These calculated values have been blurred a little, so none is exact

monoclinic HfO2, one Sr atom in place of a host Hf atom with substitutional Ti on the Hf site as its nearest neighbour; approximate HSE06; equilibrium binding energy at the conduction band's bottom: -0.16 eV